{"compound": "Cmcm YGe3(010) on R-3m KLaO2(10-14)", "method": "ML-r2SCAN+rVV10", "remark": "this method failed a lab check", "work of separation W_sep [J m-2]": 1.17}
{"compound": "Nd₂Ni₅B₄", "space_group": "C2/m", "method": "ML-r²SCAN", "bulk modulus K [GPa]": 157}
{"compound": "Zn5In2S8", "space_group": "C2", "method": "ML-r2SCAN and r2SCAN+rVV10", "high-frequency dielectric constant": 5.59}
{"compound": "La5MoPt2O14", "space_group": "P-1", "method": "ML-r2SCAN+rVV10", "mean κ_lat at room temperature with no phonon–isotope scattering (r2SCAN phonon BTE) [W/m-K]": 4.4}
{"compound": "Pd8Al2Sb", "space_group": "C2/m", "system": "(010) surface", "method": "ML-r²SCAN", "surface formation energy [J m-2]": 1.40}
{"compound": "BaY3(BO3)4", "space_group": "R32", "method": "ML-r²SCAN", "remark": "without LO-TO splitting", "top zone-centre optical mode [cm⁻¹]": 1268}
{"compound": "ordered Al₀.₅In₀.₅Ir(110) surface", "space_group": "P4/mmm", "method": "ML-r²SCAN", "WF [eV]": 4.84}
{"compound": "RbCaGaF₆", "space_group": "Imma", "method": "ML-r²SCAN", "static dielectric constant κ": 7.7}